These calculated values have been blurred a little, so none is exact

Formula & Symmetry & System & Method & Remark & Result \\
\hline
monoclinic hafnium(IV) oxide & - & lanthanum–fluorine defect pair (La_Hf–F_O) & approximate HSE & the host may rearrange around F_O–La_Hf(+2); the host may rearrange around La_Hf(+1) & binding energy (positive if they attract) (F_O(+1) + La_Hf(+1) → F_O–La_Hf(+2)) 0.26 eV \\
diamond cubic Si & Fd-3m & C on Si's site next to interstitial O & approximate HSE & - & binding energy (positive if they attract) (Fermi level at the valence band's top) 0.42 eV \\
sphalerite-type cadmium(II) telluride & - & sodium–indium defect pair (Na_Cd–In_Cd) & approximate HSE & - & binding energy (positive if they attract) (Fermi level at mid-gap) 0.4 eV \\
wurtzite ZnO & P63mc & vacancy of Zn next to a vacancy of Zn & approximate HSE & the host may rearrange around v_Zn–v_Zn(0) & binding energy (positive if they attract) (v_Zn(0) + v_Zn(0) → v_Zn–v_Zn(0)) 1.33 eV \\
zinc-blende Si0.5Ge0.5 & F-43m, #216 & fluorine–gallium defect pair (F_i–Ga_Si), an ordered alloy & approximate HSE & Ga_Si–F_i(0) can rearrange into a lower defect; Ga_Si–F_i can rearrange into a lower defect; F_i can rearrange into a lower defect & binding energy (positive if they attract) (between neutral defects) 0.93 eV \\
rutile titanium(IV) oxide & - & fluorine–aluminum defect pair (F_O–Al_Ti) & approximate HSE & sensitive to the host's soft mode & binding energy (positive if they attract) (Fermi level at the host's own trapped electron's level) 0.24 eV \\
α-quartz silicon(IV) oxide & - & tin–hafnium defect pair (Sn_Si–Hf_Si) & approximate HSE & the host may rearrange around Hf_Si–Sn_Si(-1) & binding energy (positive if they attract) (Hf_Si(0) + Sn_Si(-1) → Hf_Si–Sn_Si(-1)) -0.37 eV \\
baddeleyite (zirconium(IV) oxide) & - & silicon–carbon defect pair (Si_Zr–C_O) & approximate HSE & the host may rearrange around C_O–Si_Zr(+6); C_O–Si_Zr(+6) may not be converged; C_O(+6) may not be converged & binding energy (positive if they attract) (C_O(+6) + Si_Zr(0) → C_O–Si_Zr(+6)) 2.08 eV \\
zinc-blende InP & F-43m & P on In's site next to a vacancy of In & approximate HSE & P_In–v_In can rearrange into a lower defect; v_In can rearrange into a lower defect & binding energy (positive if they attract) (P_In(+2) + v_In(-2) → P_In–v_In(0)) 0.99 eV \\
4H-SiC & P63mc & interstitial C next to interstitial F & approximate HSE & the host may rearrange around C_i–F_i(+1) & binding energy (positive if they attract) (C_i(+2) + F_i(-1) → C_i–F_i(+1)) 2.4 eV \\
alpha-aluminum(III) oxide & R-3c, #167 & vacancy–lanthanum defect pair (v_Al–La_Al) & approximate HSE & La_Al–v_Al(0) can rearrange into a lower defect; the host may rearrange around La_Al–v_Al(0); La_Al–v_Al can rearrange into a lower defect; v_Al can rearrange into a lower defect & binding energy (positive if they attract) (between neutral defects) 2.12 eV \\
monoclinic gallium sesquioxide & - & vacancy–hafnium defect pair (v_Ga–Hf_Ga) & approximate HSE & the host may rearrange around Hf_Ga–v_Ga(+1); Hf_Ga–v_Ga can rearrange into a lower defect; v_Ga can rearrange into a lower defect & binding energy (positive if they attract) (Hf_Ga(+1) + v_Ga(0) → Hf_Ga–v_Ga(+1)) -0.24 eV \\
hexagonal gallium mononitride & - & magnesium–aluminum defect pair (Mg_Ga–Al_Ga) & approximate HSE & - & binding energy (positive if they attract) (between neutral defects) -0.01 eV \\
ordered Hf0.5Zr0.5O2 & Pc, #7 & tungsten–silicon defect pair (W_Hf–Si_Hf), an ordered alloy & approximate HSE & - & binding energy (positive if they attract) (Si_Hf(0) + W_Hf(+1) → Si_Hf–W_Hf(+1)) 0.6 eV \\
wurtzite aluminium nitride & P63mc, #186 & vacancy–hafnium defect pair (v_Al–Hf_Al) & approximate HSE & v_Al can rearrange into a lower defect & binding energy (positive if they attract) (Hf_Al(+1) + v_Al(-2) → Hf_Al–v_Al(-1)) 1.89 eV \\
InGaZnO4 (indium gallium zinc oxide) & P2/m, #10 & nitrogen–gallium defect pair (N_O–Ga_Zn), an ordered alloy & approximate HSE & Ga_Zn–N_O(+4) may not be converged; the host may rearrange around N_O(+3); N_O(+3) may not be converged & binding energy (positive if they attract) (Ga_Zn(+1) + N_O(+3) → Ga_Zn–N_O(+4)) -1.11 eV \\